{"formula": "CaIn5O8", "sg": "F-43m", "case": "(111) surface", "xc": "ML-r2SCAN", "surface energy per unit area [J m-2]": 0.57}